A fitted model's guesses for known or invented materials:

Within ML-r²SCAN+rVV10 with HSE06 band edges, Cd on Mg's site in Mg3CdTe4 in P-4m2 (in the growth that favours it most) (remark: further charges may be stable) is found to have a defect formation enthalpy with the Fermi energy at midgap of -0.02 eV.